Predictions of a model fitted to DFT (not first-principles results).

With ML-r2SCAN+rVV10, we obtain for AuB6Ru6N12H30I (space group R-3) an electron band mass of 2.49 m_e.
With ML-r2SCAN, we obtain for Tl2SrCr2O8 (space group R-3m) an electron band mass of 3.1 m_e.
With ML-r2SCAN, we obtain for AgAlSiO4 (space group I-4) an electron band mass of 0.48 m_e.
With ML-r2SCAN, we obtain for Mg2Sc3VS2I6 (space group F222) an electron band mass of 1.74 m_e.
Calculations on Te4S2O13 (space group Pm) with ML-r2SCAN+U yield an electron band mass of 1.94 m_e.
With ML-r2SCAN+rVV10, we obtain for C2HN2Br3 (space group C2/c) an electron band mass of 3.5 m_e.
With ML-r2SCAN, we obtain for YAgOS (space group P4/nmm) an electron band mass of 0.35 m_e.
With ML-r2SCAN, we obtain for Ho(ClO3)3 (space group P21/c) an electron band mass of 5.0 m_e.
With ML-r2SCAN+rVV10, we obtain for K4CoP2S8 (space group P-1) an electron band mass of 14.2 m_e.
Calculations on C6H9FN2Se6S (space group P21) with ML-r2SCAN+rVV10 yield an electron band mass of 2.26 m_e.
With ML-r2SCAN, we obtain for LiMgInMo3O12 (space group P-1) an electron band mass of 8.0 m_e.
With ML-r2SCAN, we obtain for Ca2(SO4)S (space group Pbcm) an electron band mass of 1.12 m_e.
Calculations on SnSiMoO6 (space group P42nm) with ML-r2SCAN yield an electron band mass of 9.0 m_e.
With ML-r2SCAN+rVV10, we obtain for C22H12N6ZnS4 (space group P-1) an electron band mass of 5.9 m_e.
With ML-r2SCAN, we obtain for Cs2SrTaO4F (space group P-3m1) an electron band mass of 0.59 m_e.
With ML-r2SCAN+rVV10, we obtain for Ga2Po3Br5 (space group P-1) an electron band mass of 0.98 m_e.
Calculations on CsSr4YAs4 (space group P4/nmm) with ML-r2SCAN+rVV10 yield an electron band mass of 0.49 m_e.
With ML-r2SCAN, we obtain for SrLiCo4P5O18 (space group P1) an electron band mass of 42 m_e.
With ML-r2SCAN+rVV10, we obtain for C8H12N12 (space group P21/c) an electron band mass of 4.3 m_e.
With ML-r2SCAN+rVV10, we obtain for Li2BiAsTe4 (space group P2/m) an electron band mass of 0.189 m_e.
Calculations on RbLiFe2Se4 (space group C2) with ML-r2SCAN+rVV10 yield an electron band mass of 4.0 m_e.
Calculations on SrCa10MgS12 (space group Pnna) with ML-r2SCAN yield an electron band mass of 0.49 m_e.
With ML-r2SCAN+rVV10, we obtain for TlAcS2 (space group R-3m) an electron band mass of 0.94 m_e.
Calculations on Sr6Zr3ScSbO12 (space group P2) with ML-r2SCAN yield an electron band mass of 0.88 m_e.